Estimates for ideal, clean interfaces

| compound | theory | remark | work of separation [J m-2] |
|---|---|---|---|
| Be(0001) deposited on rock salt-structured TiN(001) | surrogate r2SCAN+rVV10 | this method has passed no lab check, and failed one on pairs that react | 1.69 |
| oP$_{10}$-CrB$_4$(001)/trigonal Ta$_2$C(0001) | surrogate r2SCAN+rVV10 | - | 5.44 |
| Al3Sc(111) on ReO3(110) (rhenium trioxide structure) | surrogate r2SCAN+rVV10 | this method has passed no lab check, and failed one on pairs that react | 2.01 |
| D03 Fe3Si(111)/cubic K2PtCl6(110) | surrogate r2SCAN+rVV10 | this method failed a lab check: work of separation | 1.56 |
| hcp Er(10$\bar{1}$1)/hexagonal WC(10$\bar{1}$1) | surrogate r2SCAN+rVV10 | - | 3.76 |
| tetragonal ZnGeAs$_2$(101)/orthorhombic ZnGeN$_2$(010) | surrogate r2SCAN+rVV10 | - | 0.69 |
| tetragonal Nb$_3$B$_2$(100)/tetragonal Ti$_4$O$_5$(100) | surrogate r2SCAN+rVV10 | - | 3.12 |
| P63/mmc Pm(0001) on P63/mmc Na3P(10-10) | surrogate r2SCAN+rVV10 | this method failed a lab check: work of separation | 1.02 |
| β-Mo$_2$N(001)/hexagonal WC(10$\bar{1}$0) | surrogate r2SCAN+rVV10 | - | 4.23 |
| B2 TbMg(110)/orthorhombic Cr$_3$C$_2$(001) | surrogate r2SCAN+rVV10 | - | 3.32 |
| cubic SrMg(111)/cubic CoSi(111) | surrogate r2SCAN+rVV10 | - | 2.97 |
| tetragonal BaS$_3$(101)/α-Mg$_3$Sb$_2$(10$\bar{1}$1) | surrogate r2SCAN+rVV10 | - | 0.64 |
| Ir(111) deposited on rock salt-structured LiCl(110) | surrogate r2SCAN+rVV10 | this method failed a lab check: a work of adhesion's change between two substrates | 0.63 |
| orthorhombic BiInO$_3$(110)/trigonal BaMg$_2$P$_2$(10$\bar{1}$1) | surrogate r2SCAN+rVV10 | - | 1.01 |
| orthorhombic Cu$_3$Sn(100)/hexagonal Pd$_2$Si(0001) | surrogate r2SCAN+rVV10 | - | 2.6 |
| orthorhombic BaPd(010)/orthorhombic Pd$_3$S(111) | surrogate r2SCAN+rVV10 | - | 2.05 |
| tetragonal Y$_2$Ge$_2$O$_7$(001)/orthorhombic BaBr$_2$(100) | surrogate r2SCAN+rVV10 | - | 0.72 |
| Pm-3m Ni3Si(100) on Fm-3m TiC(100) | surrogate r2SCAN+rVV10 | - | 3.8 |
| hexagonal TaB$_2$(10$\bar{1}$2)/hexagonal Zr(10$\bar{1}$0) | surrogate r2SCAN+rVV10 | - | 4.48 |
| Fm-3m Pd(100) on C2/c GdNbO4(010) | surrogate r2SCAN+rVV10 | this method failed a lab check: work of separation | 0.95 |
| Pm-3m CuAu3(100) on Pnma BaH2(001) | surrogate r2SCAN+rVV10 | this method failed a lab check: work of separation | 1.51 |
| Pm-3m ScAl3(111) on I4/mcm Nb5Si3(101) | surrogate r2SCAN+rVV10 | - | 3.13 |
| Heusler Co$_2$MnSn(111)/trigonal SiO$_2$(10$\bar{1}$0) | surrogate r2SCAN+rVV10 | this method failed a lab check: work of separation | 2.69 |
| Td-TaIrTe$_4$(001)/cubic ZnSe(110) | surrogate r2SCAN+rVV10 | this method failed a lab check: work of separation | 0.24 |
| hexagonal AlB$_2$(0001)/orthorhombic CoB(001) | surrogate r2SCAN+rVV10 | - | 4.5 |
| bcc W(110)/tetragonal Li$_2$CN$_2$(101) | surrogate r2SCAN+rVV10 | this method failed a lab check: work of separation | 0.59 |
| P63/mmc Be(0001) on Pnma LaLuO3(001) | surrogate r2SCAN+rVV10 | this method failed a lab check: work of separation | 1.73 |
| cubic Ba$_3$SnO(110)/fcc Cu(111) | surrogate r2SCAN+rVV10 | - | 1.18 |
| P63/mmc Ti2AlC(0001) on C2/m Ni3Sn4(001) | surrogate r2SCAN+rVV10 | - | 3.71 |
| bcc Li(100)/cubic C(100) | surrogate r2SCAN+rVV10 | this method failed a lab check: work of separation | 3.42 |
| Pm-3m ScPt3(100) on Immm V3B4(001) | surrogate r2SCAN+rVV10 | - | 4.69 |
| CsCl-type HoHg(111)/cubic PbSe(100) | surrogate r2SCAN+rVV10 | this method failed a lab check: work of separation | 1.84 |